# Machine-learning estimates for materials that may not exist

* Mn3Ir in Pm-3m: ML-DFT (r2SCAN) K<sub>0</sub> 144 GPa